Calculated results with some random noise added

1. Al2O3 [C2/m], Cl migration by the interstitial mechanism, θ-phase, charge +1: approximate r2SCAN kinetic barrier to long-range diffusion (along [0 1 0]) 0.52 eV
2. ferroelectric orthorhombic HfO2, interstitial H beside N substituting for O: approximate HSE06 pair binding energy (N_O(+3) + H_i(+1) → N_O–H_i(+4)) -0.81 eV